Surrogate-model predictions

{"compound": "cubic PbSe(110) deposited on antiperovskite Na₃OCl(100)", "method": "ML-predicted r2SCAN+rVV10", "work of separation [J/m^2]": 0.6}
{"compound": "I4/mmm K2MgH4(001) on Ibam SiS2(010)", "method": "ML-predicted r2SCAN+rVV10", "work of separation [J/m^2]": 0.2}
{"compound": "tetragonal Ti₄O₅(001) deposited on cubic NaF(100)", "method": "ML-predicted r2SCAN+rVV10", "remark": "this method failed a lab check: work of separation", "work of separation [J/m^2]": 0.9}
{"compound": "I4/mmm TaNi2(112) on Pnma Cd2GeAs4(001)", "method": "ML-predicted r2SCAN+rVV10", "remark": "this method failed a lab check: work of separation", "work of separation [J/m^2]": 2.5}
{"compound": "hexagonal ZnO(0001)A deposited on cubic Ar(111)", "method": "ML-predicted r2SCAN+rVV10", "work of separation [J/m^2]": 0.1}
{"compound": "Cu(111)/Ti-terminated 312 MAX-type Ti₃SiC₂(0001) stack", "method": "ML-predicted r2SCAN+rVV10", "remark": "this method has passed no lab check, and failed one on pairs that react", "work of separation [J/m^2]": 4.1}
{"compound": "hexagonal TaB₂(101̄1) deposited on spinel ZnRh₂O₄(110)", "method": "ML-predicted r2SCAN+rVV10", "remark": "this method failed a lab check: work of separation", "work of separation [J/m^2]": 3.1}
{"compound": "bcc Na(100) deposited on tetragonal BaCu₂O₂(112)", "method": "ML-predicted r2SCAN+rVV10", "remark": "this method failed a lab check: work of separation", "work of separation [J/m^2]": 0.9}
{"compound": "monoclinic HfS₃(001) deposited on cubic Cs₂PtCl₆(110)", "method": "ML-predicted r2SCAN+rVV10", "work of separation [J/m^2]": 0.2}
{"compound": "cubic FeRh(100) deposited on monoclinic HgCdO₂(100)", "method": "ML-predicted r2SCAN+rVV10", "remark": "this method failed a lab check: work of separation", "work of separation [J/m^2]": 3.3}
{"compound": "cubic ZrOS(110) deposited on cubic KMgF₃(110)", "method": "ML-predicted r2SCAN+rVV10", "work of separation [J/m^2]": 1.1}
{"compound": "hexagonal Pm(0001) deposited on cubic PbSe(111)", "method": "ML-predicted r2SCAN+rVV10", "remark": "this method failed a lab check: work of separation", "work of separation [J/m^2]": 1.9}
{"compound": "P4/nmm SnO(001) on Pnma CaSnO3(001)", "method": "ML-predicted r2SCAN+rVV10", "work of separation [J/m^2]": 0.6}
{"compound": "tetragonal CuAu(101) deposited on zircon-type HfSiO₄(110)", "method": "ML-predicted r2SCAN+rVV10", "remark": "this method failed a lab check: work of separation", "work of separation [J/m^2]": 0.9}
{"compound": "tetragonal NbTe₄(111) deposited on cubic K₂Pt(111)", "method": "ML-predicted r2SCAN+rVV10", "remark": "this method failed a lab check: work of separation", "work of separation [J/m^2]": 0.9}
{"compound": "tetragonal HfO₂(100) deposited on antiperovskite K₃OI(100)", "method": "ML-predicted r2SCAN+rVV10", "work of separation [J/m^2]": 1.7}